ML estimates for real and hypothetical materials (not calculations):

orthorhombic Fe₉CoGe₃Ir₃ (Cmmm); ML-r2SCAN; predicted band gap: 0.00 eV
Ba3Hf7C7O3 (P4/mmm); ML-r2SCAN; predicted band gap: 0.00 eV
orthorhombic NbRh₃Sn₂ (Imma); ML-r2SCAN; predicted band gap: 0.00 eV
tetragonal ScBi₃S₆ (I4₁/amd); ML-r2SCAN; predicted band gap: 1.33 eV
Cu4P3 (Fd-3m); ML-r2SCAN; predicted band gap: 0.00 eV
orthorhombic Li₅Ca₃Nb₁₃O₃₈ (P2₁2₁2₁); ML-r2SCAN; predicted band gap: 3.05 eV
rhombohedral K₃RbSb₂F₁₀ (R3c); ML-r2SCAN+rVV10; predicted band gap: 5.16 eV
NdY5Bi4 (P-3m1); ML-r2SCAN (remark: 4f levels left out); predicted band gap: 0.00 eV